Surrogate-model predictions

[ML-r²SCAN+rVV10] P63/mmc RhTe(10-10) on P4/nmm LaOCl(001) (remark: this method failed a lab check: work of separation): interfacial work of separation = 0.21 J/m2
[ML-r²SCAN+rVV10] tetragonal TiAlN2(001) [rock salt (100)] on top of face-centered cubic aluminum(111): interfacial work of separation = 1.79 J/m2
[ML-r²SCAN+rVV10] hexagonal Hf5Al3N(0001) on top of trigonal tantalum hemicarbide (0001): interfacial work of separation = 4.74 J/m2
[ML-r²SCAN+rVV10] D0a Cu3Al(001) on top of monoclinic Ni3Sn4(100): interfacial work of separation = 2.89 J/m2
[ML-r²SCAN+rVV10] orthorhombic chromium monoboride (111) on top of face-centered cubic palladium(100): interfacial work of separation = 4.13 J/m2
[ML-r²SCAN+rVV10] L12 trinickel silicide (110) on top of B1 magnesium oxide (100) (remark: this method failed a lab check: work of separation): interfacial work of separation = 1.57 J/m2
[ML-r²SCAN+rVV10] trigonal CaMg2As2(10-11) on top of rhombohedral RbDyO2(10-14): interfacial work of separation = 0.78 J/m2
[ML-r²SCAN+rVV10] I41md NbAs(101) on Fm-3m Mg2Sn(110) (remark: this method failed a lab check: work of separation): interfacial work of separation = 1.66 J/m2
[ML-r²SCAN+rVV10] hexagonal magnesium(10-11) on top of fcc copper(111): interfacial work of separation = 2.32 J/m2
[ML-r²SCAN+rVV10] cubic Pd13Te3(100) on top of half-Heusler yttrium platinum antimonide (100) (remark: this method failed a lab check: work of separation): interfacial work of separation = 2.47 J/m2
[ML-r²SCAN+rVV10] orthorhombic magnesium orthosilicate (010) on top of rhombohedral aluminum fluoride (01-12): interfacial work of separation = 2.04 J/m2
[ML-r²SCAN+rVV10] cubic calcium(100) on top of monoclinic Ni3Sn4(20-1): interfacial work of separation = 2.1 J/m2
[ML-r²SCAN+rVV10] pyrochlore bismuth ruthenate (110) on top of orthorhombic Fe3Al2Si4(010): interfacial work of separation = 3.93 J/m2
[ML-r²SCAN+rVV10] cubic yttrium phosphide (100) on top of cubic barium stannate (110) (remark: this method failed a lab check: work of separation): interfacial work of separation = 1.38 J/m2
[ML-r²SCAN+rVV10] tetragonal TaMoN(001) on top of monoclinic titanium monoxide (20-1): interfacial work of separation = 2.8 J/m2
[ML-r²SCAN+rVV10] orthorhombic nickel germanide (001) on top of cementite-type Cr3C(001): interfacial work of separation = 4.74 J/m2
[ML-r²SCAN+rVV10] Pm-3m NbIr3(110) on P213 RhSi(100): interfacial work of separation = 4.49 J/m2
[ML-r²SCAN+rVV10] Na(110) on Hf-ended SrHfO3(101) (orthorhombic perovskite structure) (remark: this method failed a lab check: a work of adhesion's change between two substrates): interfacial work of separation = 0.8 J/m2
[ML-r²SCAN+rVV10] Pm-3m CuAu3(110) on Fddd Sc2Se3(001) (remark: this method failed a lab check: work of separation): interfacial work of separation = 1.22 J/m2
[ML-r²SCAN+rVV10] Fddd TiSi2(010) on Pm-3m MgAg(100): interfacial work of separation = 2 J/m2
[ML-r²SCAN+rVV10] monoclinic Nb2Se3(10-1) on top of tetragonal Mo3B2(201): interfacial work of separation = 1.51 J/m2
[ML-r²SCAN+rVV10] fcc copper(110) on top of M'-type gadolinium tantalate (010) (remark: this method failed a lab check: work of separation): interfacial work of separation = 1.07 J/m2
[ML-r²SCAN+rVV10] monoclinic magnesium metavanadate (001) on top of cubic ceria(110): interfacial work of separation = 0.65 J/m2
[ML-r²SCAN+rVV10] P63/mmc Be(0001) on P-6m2 GaSe(0001) (remark: this method failed a lab check: work of separation): interfacial work of separation = 0.34 J/m2